Machine-learning estimates, not calculations

Crystal & System & Functional & Binding energy (positive if they attract) (In_Hf(-1) + Na_Hf(+1) → In_Hf–Na_Hf(0)) [eV] \\
\hline
ferroelectric orthorhombic HfO$_2$ & In at the Hf position complexed with Na at the Hf position & ML-predicted HSE06 & 0.73 \\